C14H12IN3O6 [P-1, no. 2] / ML-HSE06 / predicted band gap: 3.0 eV
Rb2Te2O7 [P21/c] / ML-HSE06 / predicted band gap: 2.9 eV
Ta5V3S20 [Cm, no. 8] / ML-HSE06 / predicted band gap: 0.1 eV
Ti2In3PdSeO13 [C2/c, no. 15] / ML-HSE06 / predicted band gap: 1.9 eV
Cs2TlCaCl5 [P4/mmm] / ML-HSE06 / predicted band gap: 4.5 eV
BaSnW2O6 [P63/m] / ML-HSE06 / predicted band gap: 2.3 eV
Ge18H24O2 [P-1, no. 2] / ML-HSE06 / predicted band gap: 2.4 eV
RbKBeBr4 [P21212] / ML-HSE06 / predicted band gap: 5.7 eV
Tl3ZnCl5 [I4/mcm, no. 140] / ML-HSE06 / predicted band gap: 4.2 eV
Li2CuBN2 [P21/c, no. 14] / ML-HSE06 / predicted band gap: 2.8 eV
MgZn3S4 [P-43m] / ML-GW (G0W0@r2SCAN) / predicted band gap: 4.1 eV
Hf8Sc7InNi8Ir8 [Amm2] / ML-HSE06 / predicted band gap: 0.0 eV
K2TcF6 [Fm-3m] / ML-HSE06 / predicted band gap: 4.5 eV
KMgCoH6 [P312, no. 149] / ML-HSE06 / predicted band gap: 4.3 eV
W2TeSe3 [Cccm] / ML-HSE06 / predicted band gap: 1.3 eV
Rb2La2HBr8Cl [Cm, no. 8] / ML-HSE06 / predicted band gap: 4.9 eV